Rough figures, taken from calculations and perturbed at random.

The short answer is that the approximate HSE06 hybrid DFT binding energy for neutral defects (positive if bound) for Sc on Ti's site next to Sc on Ti's site in tetragonal SrTiO3 (I4/mcm) (remark: sensitive to the host's soft mode; the perfect host can distort, which the reference lacks) is 0.19 eV.
This section concerns a defect pair of a carbon-for-sulfur substitution and an oxygen-for-sulfur substitution in 2H-tungsten(IV) sulfide (P63/mmc), whose binding energy for C_S²⁻ + O_S⁰ -> (C_S–O_S)²⁻ (positive if bound) in approximate r2SCAN meta-GGA is about -0.1 eV.
The Ec(Hg0.5Cd0.5S) - Ec(Zn0.9375Cd0.0625S0.375Te0.625) for the junction between Zn0.9375Cd0.0625S0.375Te0.625 and Hg0.5Cd0.5S on InP(001), according to approximate HSE06 with spin–orbit coupling, is -1.47 eV.
Checked the approximate HSE06 hybrid DFT charge-state transition level (+/0) referenced to the VBM for a defect pair of bismuth on a lattice site and an interstitial carbon atom in diamond cubic elemental silicon (remark: the host may rearrange around Bi_Si–C_i(0)) and got about 1.1 eV.
Within the approximate HSE06 hybrid DFT approximation, the interface segregation energy with respect to a bulk-like site in Si0.5Ge0.5 for Sn replacing Ge or Si at the interface between Si0.5Ge0.5 and the Si(111) substrate (sheet concentration of 1.95×10¹⁴ atoms/cm²) (remark: the alloy is an ordered stand-in) takes the value about -0.09 eV.
The entry for a defect pair of an aluminum-for-hafnium substitution and an interstitial hydrogen atom in ordered Hf0.5Zr0.5O2 (Pc, compositionally ordered alloy) records the approximate HSE06 hybrid DFT binding energy for neutral defects (positive if bound) as 4.99 eV.
System: Al on AlAs(110) (remark: this method failed a lab check: a barrier's change between two contacts on one III–V crystal; this method failed a lab check: a barrier's change between two nitrides or other such compounds on Si or Ge); functional: approximate r²SCAN with HSE06 band edges; p-type Schottky barrier: about 0.53 eV.
The predicted Ev(CaPdF6) - Ev(GaN) for R-3 CaPdF6(12-32)/F-43m GaN(110), using approximate r²SCAN+rVV10 with HSE06 band edges, is -2.6 eV.
Q: What is the approximate HSE06 hybrid DFT metastable charge-state transition level (0/−) under the CBM for Hf on La's site next to Si on La's site in hexagonal La2O3 (P-3m1) (remark: the host may rearrange around Hf_La–Si_La(0))? A: 0.45 eV.
With approximate HSE06 with spin–orbit coupling, the Ec(Hg0.4375Zn0.5Mg0.0625Se) - Ec(InP) for the junction between InP and Hg0.4375Zn0.5Mg0.0625Se on InP(110) (remark: this method failed a lab check: barrier for electrons) is -0.32 eV.
Checked the approximate r2SCAN meta-GGA diffusion activation energy for vacancy-mediated zinc diffusion on the gold sublattice in fcc gold and got 0.6 eV.
In the approximate r²SCAN+rVV10 with HSE06 band edges description of the PbFI/TiNBr vdW heterojunction, the Ec(PbFI) - Ec(TiNBr) is 0.7 eV.
We consider the SrFI/BiTeCl vdW heterojunction, for which the approximate r²SCAN+rVV10 with HSE06 band edges Ec(SrFI) - Ec(BiTeCl) is 4.01 eV.
With the approximate dielectric-dependent hybrid with spin–orbit coupling functional, the Ec(Sr0.5Pb0.5Zr0.5Sn0.5O3) - Ec(KTaO3) for the junction between KTaO3 and Sr0.5Pb0.5Zr0.5Sn0.5O3 on KTaO3(001) (remark: this method failed a lab check: barrier for electrons) works out to 1.21 eV.
